# Output of a DFT surrogate for materials that may not exist (not calculations)

When BaTeSe3 (Pnma) is calculated with ML-r2SCAN+rVV10, the conduction-band effective mass is 0.67 m_0.

When cesium silver tantalum telluride (Cs2AgTaTe4) (Fddd) is calculated with ML-r2SCAN+rVV10, the conduction-band effective mass is 1.64 m_0.

When indium aluminum tin oxide (InAlSnO4) (C2/m) is calculated with ML-HSE06 with spin-orbit coupling where it matters, over all directions, the conduction-band effective mass is 0.68 m_0.

We ran ML-r²SCAN on Gd3Mn3Po2O12 (C2/m) and found that its conduction-band effective mass is 2.13 m_0.

When Rb3CsCu2P2 (Pm) is calculated with ML-r2SCAN+rVV10, the conduction-band effective mass is 0.42 m_0.

We ran ML-r2SCAN+U on potassium lutetium scandium oxide (K4Lu3ScO8) (R-3m) and found that its conduction-band effective mass is 0.79 m_0.

When Na3Pr2YO6 (C2/c) is calculated with ML-r2SCAN+rVV10, the conduction-band effective mass is 0.73 m_0.

We ran ML-r2SCAN+rVV10 on Tl3AsSeS3 (P63) and found that its conduction-band effective mass is 0.59 m_0.